Q: What does ML-r²SCAN and HSE06 give for Cu3CrO6 [Cmmm, No. 65]?
A: The double refraction is 0.579.

Q: What does ML-r²SCAN, of the electrons alone, at long wavelengths give for CdTe2 [Pnnm]?
A: The double refraction is 0.523.

Task: estimate the ML-HSE06, of the electrons alone, at long wavelengths result for KScO2 [I-4, No. 82].
Answer: double refraction 0.013

Task: estimate the ML-hybrid DFT (HSE06) result for BaLu2F8 [C2/m, No. 12].
Answer: double refraction 0.030